Estimated by a model fitted to DFT

estimated HSE06 predicts that C on Si's site next to interstitial Si in diamond cubic Si [Fd-3m] (remark: shallow levels aren't counted) has a +2/0 ionization level above the VBM of 0.34 eV.
ML-estimated HSE06 gives aluminum at a hafnium site next to a B_Hf substitution in monoclinic HfO2 [P21/c] a binding energy with pair and constituents neutral of 1.5 eV.
ML-predicted HSE06 gives Mg on Si's site next to interstitial Mn in beta-Si3N4 (remark: shallow levels aren't counted) a ε(-1/-2) referenced to the valence band edge of 4.54 eV.
estimated HSE06 gives the Ge_Al-P_Al complex in wurtzite AlN (remark: shallow levels aren't counted) a ε(+1/-1) − E_V of 4.35 eV.
surrogate HSE06 predicts that the B_Al-Cl_O complex in α-Al2O3 has a fixed-charge binding energy (q = +2) of 0.79 eV.
ML-estimated HSE06 gives a Be_C substitution paired with Sc substituting for C in C [Fd-3m] a fixed-charge binding energy for Be_C(0) + Sc_C(0) → Be_C–Sc_C(0) of 5.57 eV.
ML-r2SCAN gives vacancy-assisted Sn on Si sites (with V_Si) with charge +2 in SiC [P63mc] (4H) an activation energy for migration of 6.2 eV.
ML-HSE06 predicts that the first-neighbour pair formed by substitutional P on the Ca site and Lu on the Ca sublattice in fluorite CaF2 (remark: shallow levels aren't counted) has a +4/+2 ionization level above the VBM of 2.99 eV.
surrogate HSE06 predicts that Li occupying one Zr site and La on the Zr sublattice side by side in HfZrO4 [Pc] (an ordered alloy) has a neutral complex dissociation energy of 1.36 eV.
surrogate HSE06 predicts that a nearest-neighbor pair of substitutional Fe on the Zn sublattice and Ca on the Zn site in zinc-blende ZnTe (remark: shallow levels aren't counted) has a thermodynamic charge transition level (+1/0) from the valence band of 0.13 eV.
estimated HSE06 gives the I_As-W_B pair in zinc-blende BAs a binding energy (positive if they attract) (Fermi level at mid-gap) of 0.17 eV.
ML-estimated HSE06 gives substitutional O on the Te site next to a single B atom replacing Cd in zinc-blende CdTe a binding energy of the pair in charge state +1 of 0.04 eV.
ML-HSE06 predicts that Nb on Zn's site next to Sc on Zn's site in wurtzite ZnO [P63mc] has a complex binding energy, Nb_Zn(+3) + Sc_Zn(+1) → Nb_Zn–Sc_Zn(+4) of -1.26 eV.
ML-estimated r2SCAN gives As interstitial carrying total charge 0 in SiO2 [P3221] (α-quartz) a migration barrier of 0.6 eV.
ML-HSE06 gives Sr substituting for Ga next to W at an In site in crystalline InGaZnO4, with Ga and Zn ordered in rows (remark: shallow levels aren't counted) a depth of the +1/0 level below the CBM of 0.04 eV.
ML-predicted r2SCAN predicts that Pt migration by the interstitial mechanism in ZrSiO4 [I41/amd] (zircon-type, charge +2) has a migration enthalpy of 1.07 eV.